Machine-learning estimates for materials that may not exist (not calculations):

SrMg<sub>5</sub>Bi<sub>4</sub> (No. 164); ML-r2SCAN+rVV10; vibrational Helmholtz free energy at 100 K: 16.8 meV/atom
Mg7Ti2Si2Sb3 (P63/mmc); ML-r2SCAN; vibrational Helmholtz free energy at 100 K: 32.8 meV/atom
Fe<sub>7</sub>AgBi<sub>3</sub>P<sub>7</sub>Rh<sub>7</sub> (No. 12); ML-r2SCAN; vibrational Helmholtz free energy at 100 K: 34.1 meV/atom
Al(H<sub>3</sub>)<sub>2</sub> (No. 14); ML-r2SCAN+rVV10; vibrational Helmholtz free energy at 100 K: 194.4 meV/atom
BBi (No. 11); ML-r2SCAN; vibrational Helmholtz free energy at 100 K: 57.3 meV/atom
Zr3AlC (Cmcm); ML-r2SCAN; vibrational Helmholtz free energy at 100 K: 45.3 meV/atom
Mg3IrC (Cmcm); ML-r2SCAN; vibrational Helmholtz free energy at 100 K: 49.7 meV/atom
Al<sub>3</sub>V<sub>2</sub>Cr<sub>2</sub>Fe<sub>5</sub>O<sub>18</sub> (No. 146); ML-r2SCAN+U; vibrational Helmholtz free energy at 100 K: 75.1 meV/atom
LaCaO<sub>4</sub> (No. 141); ML-r2SCAN+U; vibrational Helmholtz free energy at 100 K: 48.6 meV/atom
AuTi<sub>4</sub>N<sub>3</sub> (No. 194); ML-r2SCAN; vibrational Helmholtz free energy at 100 K: 61.6 meV/atom
Na3Sr2TaN4 (Pnnm); ML-r2SCAN; vibrational Helmholtz free energy at 100 K: 47.2 meV/atom
Sr<sub>2</sub>SnO<sub>2</sub>Te<sub>2</sub> (No. 12); ML-r2SCAN; vibrational Helmholtz free energy at 100 K: 28.1 meV/atom
ZrNi<sub>2</sub>Se (No. 225); ML-r2SCAN; vibrational Helmholtz free energy at 100 K: 23.5 meV/atom
BaAl<sub>2</sub>(P<sub>2</sub>O<sub>7</sub>)<sub>2</sub> (No. 19); ML-r2SCAN; vibrational Helmholtz free energy at 100 K: 98.2 meV/atom
RaIn<sub>2</sub>Te<sub>4</sub> (No. 66); ML-r2SCAN+rVV10; vibrational Helmholtz free energy at 100 K: 6.4 meV/atom
FeSiTe (Pca21); ML-r2SCAN; vibrational Helmholtz free energy at 100 K: 39.1 meV/atom
CsCu<sub>4</sub>Cl<sub>9</sub> (No. 88); ML-r2SCAN+U+rVV10; vibrational Helmholtz free energy at 100 K: 23.7 meV/atom
CdTe<sub>2</sub> (No. 205); ML-r2SCAN; vibrational Helmholtz free energy at 100 K: 5.5 meV/atom
Ti<sub>12</sub>Ni<sub>3</sub>TeP<sub>2</sub> (No. 13); ML-r2SCAN; vibrational Helmholtz free energy at 100 K: 37.4 meV/atom
MoZrTeO<sub>6</sub> (No. 163); ML-r2SCAN; vibrational Helmholtz free energy at 100 K: 61.4 meV/atom
CaSn (No. 63); ML-r2SCAN; vibrational Helmholtz free energy at 100 K: 16.4 meV/atom
Ba2Sr2Fe4Si2C (Pnma); ML-r2SCAN; vibrational Helmholtz free energy at 100 K: 30.8 meV/atom
C<sub>36</sub>H<sub>44</sub> (No. 2); ML-r2SCAN; vibrational Helmholtz free energy at 100 K: 207.0 meV/atom
SrSn(H2PO2)6 (R-3); ML-r2SCAN+rVV10; vibrational Helmholtz free energy at 100 K: 151.1 meV/atom
Ni3(SbO4)2 (Cmce); ML-r2SCAN+U; vibrational Helmholtz free energy at 100 K: 68.1 meV/atom
Rb<sub>3</sub>AsSe<sub>3</sub> (No. 198); ML-r2SCAN+rVV10; vibrational Helmholtz free energy at 100 K: 7.1 meV/atom
Ca<sub>3</sub>ZnO<sub>4</sub> (No. 135); ML-r2SCAN; vibrational Helmholtz free energy at 100 K: 52.5 meV/atom
LaIr<sub>2</sub>Ge<sub>2</sub> (No. 139); ML-r2SCAN; vibrational Helmholtz free energy at 100 K: 23.1 meV/atom
HoMnTeO<sub>6</sub> (No. 15); ML-r2SCAN+U; vibrational Helmholtz free energy at 100 K: 69.3 meV/atom
LaF (No. 127); ML-r2SCAN+rVV10; vibrational Helmholtz free energy at 100 K: 24.3 meV/atom
CsSrSb (Pnma); ML-r2SCAN+rVV10; vibrational Helmholtz free energy at 100 K: 1.2 meV/atom
KZnBe<sub>3</sub>F<sub>9</sub> (No. 188); ML-r2SCAN; vibrational Helmholtz free energy at 100 K: 67.8 meV/atom